ML-r2SCAN+rVV10 with HSE06 band edges gives rhombohedral RbErS$_{2}$(0001) contacted by cubic TiC(100), fit 2 (remark: this method failed a lab check; 4f levels left out) an n-SBH of 3.0 eV.
ML-r2SCAN+rVV10 with HSE06 band edges gives orthorhombic AlO$_{2}$H(100) contacted by hexagonal Cr$_{2}$AlC(0001) (remark: this method failed a lab check) an n-SBH of 2.9 eV.
ML-r2SCAN+rVV10 with HSE06 band edges predicts that tetragonal PbTiO$_{3}$(100) contacted by body-centered tetragonal In(001) (remark: this method failed a lab check) has an n-SBH of 0.4 eV.
ML-r2SCAN+rVV10 with HSE06 band edges predicts that chalcopyrite AgInTe$_{2}$(110) contacted by rhombohedral Ni$_{3}$C(10-14), fit 2 (remark: this method failed a lab check) has an n-SBH of 0.1 eV.
ML-r2SCAN+rVV10 with HSE06 band edges predicts that cubic GaP(100) contacted by cubic YPt$_{3}$(100) (remark: this method failed a lab check) has an n-SBH of 1.5 eV.
ML-r2SCAN+rVV10 with HSE06 band edges predicts that orthorhombic SrH$_{2}$(011) contacted by α-Al(100) (remark: this method failed a lab check) has an n-SBH of 1.3 eV.
ML-r2SCAN+rVV10 with HSE06 band edges gives cubic SrTe(100) contacted by C15 LuIr$_{2}$(111) (remark: this method failed a lab check) an n-SBH of 0.6 eV.
ML-r2SCAN+rVV10 with HSE06 band edges gives Pm-3m MgAg(111) on Ia-3 Lu2O3(100) (remark: this method failed a lab check) an n-SBH of 1.3 eV.
ML-r2SCAN+rVV10 with HSE06 band edges predicts that tetragonal InGaAs$_{2}$(100) [zincblende (110)] contacted by α-Al(111) (remark: this method failed a lab check) has an n-SBH of 0.0 eV.
ML-r2SCAN+rVV10 with HSE06 band edges predicts that cubic RbI(100) contacted by hexagonal Hf(10-10) (remark: this method failed a lab check) has an n-SBH of 0.9 eV.
ML-r2SCAN+rVV10 with HSE06 band edges gives chalcopyrite AgGaTe$_{2}$(103) contacted by TaN(11-20) [P-62m] (remark: this method failed a lab check) an n-SBH of 0.9 eV.
ML-r2SCAN+rVV10 with HSE06 band edges gives cubic Bi$_{4}$Si$_{3}$O$_{12}$(100) contacted by orthorhombic ZrSi(010) (remark: this method failed a lab check) an n-SBH of 2.1 eV.